Machine-learning estimates, not calculations

Q: What does surrogate r²SCAN+rVV10 give for a Cs(100)/NaCl(100) junction (remark: this method failed a lab check: work of separation)?
A: The interfacial work of separation is 0.16 J/m2.